* melilite-type Ba₂Ge₂MgO₇, Sb_{Ge}: ML-HSE (remark: further charges may be stable) transition level above valence band (0/-1) 3.94 eV